Properties predicted by machine learning for possibly hypothetical materials (not first-principles results)

compound & symmetry & system & method & remark & result \\
\hline
cubic La$_{2}$YMg$_{3}$Pd$_{6}$ & Fd$\bar{3}$m, no. 227 & - & ML-r²SCAN & - & shear modulus 25.1 GPa \\
rhombohedral BaOF & R$\bar{3}$m, no. 166 & - & ML-HSE & - & predicted E$_{gap}$ 4.79 eV \\
monoclinic Rb$_{5}$NaNiGe$_{2}$O$_{8}$ & C2/c, no. 15 & at 300 K & ML-r²SCAN+U & - & lattice thermal conductivity without isotope scattering 0.80 W m-1 K-1 \\
B3 magnesium sulfide & - & point defect $\mathrm{N_{S}}$ & ML-DD-RSH-CAM & further charges may be stable & trap level E$_{t}$ − E$_{v}$ (0/-) 2.14 eV \\